{"compound": "I41/amd BaCu2O2(001) on I-42d CuGaTe2(110)", "method": "ML-r2SCAN+rVV10 with HSE06 band edges", "hole barrier from BaCu₂O₂ into CuGaTe₂ [eV]": -0.64}